A fitted model's guesses for known or invented materials:

Task: estimate the ML-HSE06 + spin-orbit coupling result for Zn0.1875Cd0.8125Se/InAs0.8125P0.1875 on InP(001) (remark: this method failed a lab check).
Answer: Ec(InAs0.8125P0.1875) - Ec(Zn0.1875Cd0.8125Se) -0.16 eV